Properties predicted by machine learning for materials that may not exist.

ML-r²SCAN gives Rb2Cr2O7 in No. 2 a mean electron effective mass of 24.4 m_e.

ML-r²SCAN gives TbPd2Al5 in No. 71 a phonon-limited resistivity at 300 K of 12.2 μΩ cm.